Estimates for ideal, clean interfaces

{"formula": "TmAu (100) on a Li₂CeP₂ (0001) substrate", "xc": "surrogate r2SCAN+rVV10", "remark": "this method failed a lab check: work of separation", "work of interfacial separation [J/m^2]": 1.6}
{"formula": "Zr₂InN (0001) on a Ba₅Ta₄O₁₅ (0001) substrate", "xc": "surrogate r2SCAN+rVV10", "remark": "this method failed a lab check: work of separation", "work of interfacial separation [J/m^2]": 0.75}
{"formula": "Fm-3m DyH2(111) on I4/mmm Ca2ZnN2(110)", "xc": "surrogate r2SCAN+rVV10", "remark": "this method failed a lab check: work of separation", "work of interfacial separation [J/m^2]": 1.11}
{"formula": "V (110) on a TaS₂ (0001) substrate", "xc": "surrogate r2SCAN+rVV10", "work of interfacial separation [J/m^2]": 3.17}
{"formula": "Zr₃Si (110) on a NdScO₃ (100) substrate", "xc": "surrogate r2SCAN+rVV10", "remark": "this method failed a lab check: work of separation", "work of interfacial separation [J/m^2]": 2.29}
{"formula": "Pm-3m HoHg(111) on P63/mmc TiSe(10-10)", "xc": "surrogate r2SCAN+rVV10", "work of interfacial separation [J/m^2]": 1.75}
{"formula": "Zr₅Si₃ (0001) on an Ag₂BaSnS₄ (100) substrate", "xc": "surrogate r2SCAN+rVV10", "remark": "this method failed a lab check: work of separation", "work of interfacial separation [J/m^2]": 2.46}
{"formula": "SrPd₅ (101̄0) on a Co₂FeAl (111) substrate", "xc": "surrogate r2SCAN+rVV10", "work of interfacial separation [J/m^2]": 3.74}
{"formula": "NiSi (001) on a Zr (101̄0) substrate", "xc": "surrogate r2SCAN+rVV10", "work of interfacial separation [J/m^2]": 5.4}
{"formula": "AlInP₂ (112) [zincblende (110)] on an YSF (101̄0) substrate", "xc": "surrogate r2SCAN+rVV10", "work of interfacial separation [J/m^2]": 0.82}
{"formula": "Fe (110) on an AgAlTe₂ (103) substrate", "xc": "surrogate r2SCAN+rVV10", "remark": "this method failed a lab check: work of separation", "work of interfacial separation [J/m^2]": 2.01}
{"formula": "Pn-3m Cu2O(110) on Pnma Sr3SiO(100)", "xc": "surrogate r2SCAN+rVV10", "work of interfacial separation [J/m^2]": 2.46}